- LaWInSn<sub>2</sub> (No. 44): ML-r²SCAN resistivity times mean free path 32 ×10⁻¹⁶ Ω m²
- La<sub>4</sub>Y<sub>4</sub>Zn<sub>3</sub>Ir<sub>2</sub>Rh<sub>3</sub> (No. 25): ML-r²SCAN resistivity times mean free path 24 ×10⁻¹⁶ Ω m²
- LaPd6GeAs3 (P-6m2): ML-r²SCAN resistivity times mean free path 17 ×10⁻¹⁶ Ω m²
- La2RhGa (Amm2): ML-r²SCAN resistivity times mean free path 18 ×10⁻¹⁶ Ω m²
- YScHf (No. 63): ML-r²SCAN resistivity times mean free path 18 ×10⁻¹⁶ Ω m²
- YIn<sub>4</sub>Co<sub>4</sub>Si<sub>6</sub>C<sub>2</sub> (No. 164): ML-r²SCAN resistivity times mean free path 26 ×10⁻¹⁶ Ω m²
- Rh<sub>6</sub>CdIn<sub>5</sub> (No. 65): ML-r²SCAN resistivity times mean free path 22 ×10⁻¹⁶ Ω m²
- La<sub>2</sub>Rh<sub>3</sub>IrAs<sub>4</sub> (No. 115): ML-r²SCAN resistivity times mean free path 20 ×10⁻¹⁶ Ω m²
- Sc<sub>5</sub>In<sub>2</sub>Ga<sub>2</sub>PSe<sub>6</sub> (No. 87): ML-r²SCAN+rVV10 resistivity times mean free path 47 ×10⁻¹⁶ Ω m²
- Ir<sub>3</sub>Re<sub>3</sub>Cr (No. 14): ML-r²SCAN resistivity times mean free path 14 ×10⁻¹⁶ Ω m²
- MnCu<sub>27</sub>Ni<sub>2</sub>Ir<sub>6</sub> (No. 162): ML-r²SCAN resistivity times mean free path 15 ×10⁻¹⁶ Ω m²
- CuAl4 (Pnnm): ML-r²SCAN resistivity times mean free path 9 ×10⁻¹⁶ Ω m²
- Ir<sub>2</sub>Cu<sub>2</sub>Ag<sub>3</sub> (No. 65): ML-r²SCAN resistivity times mean free path 12 ×10⁻¹⁶ Ω m²
- Hf<sub>4</sub>Ga<sub>8</sub>Fe<sub>6</sub>CoIr<sub>3</sub> (No. 160): ML-r²SCAN resistivity times mean free path 34 ×10⁻¹⁶ Ω m²
- Ti<sub>4</sub>RhBe<sub>2</sub>Se (No. 156): ML-r²SCAN resistivity times mean free path 22 ×10⁻¹⁶ Ω m²
- Na<sub>11</sub>Be<sub>8</sub>Ga<sub>3</sub>Cu<sub>2</sub> (No. 147): ML-r²SCAN resistivity times mean free path 28 ×10⁻¹⁶ Ω m²